Estimated by a model fitted to DFT

At the ML-r²SCAN+rVV10 level, P4/nmm Ta2Se(001) on Fm-3m VN(100) shows a work of separation (WoS) of 0.78 J/m².
At the ML-r²SCAN+rVV10 level, Al (001) deposited on WO2 (111) (remark: this method has passed no lab check, and failed one on pairs that react) shows an interfacial cleavage energy of 1.91 J/m².
According to ML-r²SCAN+rVV10, Ir (111) deposited on TaN-terminated ε-TaN-structured TaN (11−21) (remark: this method has passed no lab check, and failed one on pairs that react) has an interfacial cleavage energy of 3.79 J/m².
At the ML-r²SCAN+rVV10 level, Nb (110) [Im-3m]/Mo5Ge3 (110) [I4/mcm] shows a work of separation (WoS) of 4.23 J/m².
At the ML-r²SCAN+rVV10 level, RbO (001) [Immm]/ZnGa2Te4 (100) [I-4] shows a work of separation (WoS) of 0.3 J/m².
According to ML-r²SCAN+rVV10, NbO (100) [Pm-3m]/CsPbBr3 (100) [Pm-3m] (remark: this method failed a lab check: work of separation) has a work of separation (WoS) of 1.06 J/m².
According to ML-r²SCAN+rVV10, Ta6S (001) [C2/c]/NiSi3P4 (102) [I-42m] (remark: this method failed a lab check: work of separation) has a work of separation (WoS) of 4.39 J/m².
According to ML-r²SCAN+rVV10, Pt2Ge (11-21) [P-62m]/Sn (100) [I41/amd] has a work of separation (WoS) of 1.94 J/m².
According to ML-r²SCAN+rVV10, MoP2 (010) [Cmc21]/TiAl3 (112) [I4/mmm] has a work of separation (WoS) of 2.27 J/m².
At the ML-r²SCAN+rVV10 level, NdGa2 (10-12) [P6/mmm]/AgGaSe2 (110) [I-42d] (remark: this method failed a lab check: work of separation) shows a work of separation (WoS) of 1.67 J/m².
At the ML-r²SCAN+rVV10 level, Pbam Bi2Al4O9(001) on F-43m AlAs(100) shows a work of separation (WoS) of 1.51 J/m².
At the ML-r²SCAN+rVV10 level, LaCd (110) [Pm-3m]/BaPd (010) [Cmcm] shows a work of separation (WoS) of 1 J/m².
According to ML-r²SCAN+rVV10, WN (10-10) [P-6m2]/PdSi (011) [Pnma] has a work of separation (WoS) of 1.33 J/m².
At the ML-r²SCAN+rVV10 level, Ba(110) on ZrO2(110) (polar orthorhombic hafnia structure) (remark: this method failed a lab check: a work of adhesion's change between two substrates) shows an interfacial cleavage energy of 1.2 J/m².
According to ML-r²SCAN+rVV10, C2/m Ni3Sn4(001) on P-3m1 CaI2(0001) (remark: this method failed a lab check: work of separation) has a work of separation (WoS) of 0.27 J/m².
At the ML-r²SCAN+rVV10 level, Rh (111) [Fm-3m]/Ni3N (11-21) [P6322] shows a work of separation (WoS) of 4.35 J/m².